GaAs/In0.1875Al0.75Ga0.0625As0.5625P0.4375 on GaAs(001) by ML-HSE06 + spin-orbit coupling (remark: this method failed a lab check) => VBM of GaAs relative to In0.1875Al0.75Ga0.0625As0.5625P0.4375 0.60 eV
TlMn2Br5 (Cmcm) by ML-r²SCAN+U+rVV10 => me* 2.24 m_e
Ti(10-11) contact on GeSe(100) by ML-r²SCAN+rVV10 with HSE06 band edges (remark: this method failed a lab check) => n-type Schottky barrier height 0.34 eV
BiAlxSc1−xO3 (x = 0.5)/LaAlO3 heterojunction grown on SrGeO3(001) by an ML model of a dielectric-dependent hybrid + spin-orbit coupling (remark: this method failed a lab check) => CBM of LaAlO3 relative to BiAl0.5Sc0.5O3 1.25 eV
Be2La4Sr3SeO14 (#14) by ML-r²SCAN and HSE06 => high-frequency relative permittivity 3.78
amorphous Si58Mg42 oxynitride with 33% N by an ML model of a learned potential => ρ 2.76 g/cm3
Pmc21 AlGaN2(100) [wurtzite (11-20)] on P-4m2 Si3Ge(112) [diamond structure (110)] by ML-r²SCAN+rVV10 with HSE06 band edges => VBM of AlGaN2 relative to Si3Ge -2.36 eV
C12H13N3Se (#156) by ML-HSE06 => estimated band gap 3.45 eV
Be4SiAs2Se3 (#119), (116) surface by ML-r2SCAN => IP 5.64 eV
amorphous HfO2–SnO2–ZnO–Nb2O5 (56.2 mol% HfO2, 26 mol% SnO2, 13.5 mol% ZnO, 4.2 mol% Nb2O5) by ML-r²SCAN+rVV10 (remark: a learned potential made the glass) => ρ 7.97 g/cm3
CuAu(101)/rock salt-structured NbN(001) by ML-r²SCAN+rVV10 (remark: this method failed a lab check) => work of interfacial separation per unit area 2.00 J/m²
Ni18Fe3VO23 (#1) by ML-r²SCAN+U => hole effective mass mp* 16.8 m_e
Ru3Tl5Y2I17 (#62) by ML-r²SCAN+rVV10 => hole effective mass mp* 6.9 m_e
SiO2/HfO2 (amorphous, oxide dipole layer with Tb/W = 75/25) by ML-r2SCAN (remark: a learned potential made the glass; this method failed a lab check; the HfO2 is largely crystalline) => threshold voltage shift -0.287 V
bilayer NiGa2S4 by ML-r²SCAN+rVV10 (remark: this method failed a lab check) => separation work 0.271 J/m²
La2RaO4 (#227), interstitial lanthanum, in the growth that favours it most by ML-r²SCAN with HSE06 band edges (remark: further charges may be stable) => formation energy (EF = Eg/2) -0.89 eV